# Values estimated by a neural network for real and hypothetical materials (not simulated directly)

Crystal, Method, Remark, Energy of formation ΔEf [eV per atom]
amorphous Ta77Si19Zr4 oxide, ML-r2SCAN+rVV10, a learned potential made the glass, -3.03
"Fe–Ti–Y–B metallic glass (66 at.% Fe, 10 at.% Ti, 4 at.% Y and 20 at.% B)", ML-DFT-r2SCAN, a learned potential made the glass, -0.02
a-TaNbWOx (Ta:Nb:W = 59:31:10), ML-r2SCAN+rVV10, a learned potential made the glass, -2.88
"a-P–H (19 at.% P and 81 at.% H, mass density 2.207 g cm⁻³)", ML-r2SCAN+rVV10, a learned potential made the glass, 0.06
amorphous Ge40Sb11Se27S22, ML-r2SCAN+rVV10, a learned potential made the glass, -0.13
amorphous silicon zirconium oxide (Zr/(Si+Zr) = 0.29), ML-r2SCAN+rVV10, a learned potential made the glass, -3.13
amorphous Al51Y49, ML-DFT-r2SCAN, a learned potential made the glass, -0.30
a-ZrBaOx (Zr:Ba = 68:32), ML-r2SCAN+rVV10, a learned potential made the glass, -3.55